Estimated by a model fitted to DFT

ML-estimated r2SCAN+rVV10 run on Ni₃P (101)/ZrB₂ (10-11) finished: separation work = 3.85 J/m²
ML-estimated r2SCAN+rVV10 run on DyH₂ (111)/LaNi₂ (100) finished: separation work = 1.77 J/m²
ML-estimated r2SCAN+rVV10 run on LaMg₃ (110)/Ba₃W₂O₉ (01-12) (remark: this method failed a lab check: work of separation) finished: separation work = 0.97 J/m²
ML-estimated r2SCAN+rVV10 run on Cd (0001)/NaO (0001) (remark: this method failed a lab check: work of separation) finished: separation work = 0.4 J/m²
ML-estimated r2SCAN+rVV10 run on Au (111)/SrMnO₃ (111) (remark: this method failed a lab check: work of separation) finished: separation work = 1.11 J/m²
ML-estimated r2SCAN+rVV10 run on YPO₄ (110)/SrCaGe (100) finished: separation work = 0.66 J/m²
ML-estimated r2SCAN+rVV10 run on B₁₃C₂ (0001)/MgCu₂ (111) finished: separation work = 3.32 J/m²
ML-estimated r2SCAN+rVV10 run on La (111) deposited on MgCO₃ (10−14) (remark: this method failed a lab check: a work of adhesion's change between two substrates) finished: ideal work of separation (W_sep) = 0.63 J/m²
ML-estimated r2SCAN+rVV10 run on Fe (110) deposited on VB (111) (remark: this method has passed no lab check, and failed one on pairs that react) finished: ideal work of separation (W_sep) = 5.09 J/m²
ML-estimated r2SCAN+rVV10 run on V₈N (110)/Pd (100) finished: separation work = 5.49 J/m²
ML-estimated r2SCAN+rVV10 run on RbGeI₃ (100)/BaTe (100) finished: separation work = 0.33 J/m²
ML-estimated r2SCAN+rVV10 run on MnAl (201)/Al (111) finished: separation work = 2.85 J/m²
ML-estimated r2SCAN+rVV10 run on Sb (0001)/Cu₂ZnGeS₄ (001) (remark: this method failed a lab check: work of separation) finished: separation work = 0.5 J/m²
ML-estimated r2SCAN+rVV10 run on Ba (110) deposited on TaSi₂ (0001) (remark: this method has passed no lab check, and failed one on pairs that react) finished: ideal work of separation (W_sep) = 1.99 J/m²
ML-estimated r2SCAN+rVV10 run on I4/mmm ZrH2(101) on Pm-3m Ti3AlC(111) finished: separation work = 3.33 J/m²
ML-estimated r2SCAN+rVV10 run on Mo₃Si (100)/PtCoO₂ (0001) finished: separation work = 6.16 J/m²
ML-estimated r2SCAN+rVV10 run on LaGa₂ (0001)/TaIr₃ (100) finished: separation work = 3.98 J/m²
ML-estimated r2SCAN+rVV10 run on Al (001) deposited on Mo₂N (101) (remark: this method has passed no lab check, and failed one on pairs that react) finished: ideal work of separation (W_sep) = 3.18 J/m²
ML-estimated r2SCAN+rVV10 run on Pnma Co2Si(001) on Imma Zn2SnO4(010) [spinel (110)] (remark: this method failed a lab check: work of separation) finished: separation work = 2.94 J/m²
ML-estimated r2SCAN+rVV10 run on ZrTe (10-10)/SrTl (110) finished: separation work = 1.02 J/m²
ML-estimated r2SCAN+rVV10 run on Fm-3m SrF2(111) on Fdd2 Ag2O3(110) finished: separation work = 0.71 J/m²
ML-estimated r2SCAN+rVV10 run on P-31m SrSb2O6(10-12) on Fm-3m SrTe(100) finished: separation work = 0.8 J/m²
ML-estimated r2SCAN+rVV10 run on Sc₂C (01-11)/NiGe (101) finished: separation work = 2.96 J/m²
ML-estimated r2SCAN+rVV10 run on P-3m1 Sc2C(0001) on P63/mmc SrAgP(0001) (remark: this method failed a lab check: work of separation) finished: separation work = 2.21 J/m²